Task: estimate the ML-r2SCAN and r2SCAN+rVV10 result for monoclinic B2Te2O9 in C2.
Answer: electronic permittivity 3.47

Task: estimate the ML-r2SCAN result for a (1 0 1)-oriented orthorhombic La2Rh3Si5 surface in Ibam.
Answer: adsorption energy of H by r2SCAN -0.42 eV

Task: estimate the ML-HSE06 + spin-orbit coupling result for the In0.375Al0.5625Ga0.0625P/Hg0.625Zn0.25Mg0.125S heterojunction, (001) orientation, at the in-plane lattice constant of GaAs (remark: this method failed a lab check).
Answer: hole barrier from the first layer into the second 0.25 eV

Q: What does ML-r2SCAN give for the TiCu2Al/BP(001) contact?
A: The interface energy is 1.32 J/m².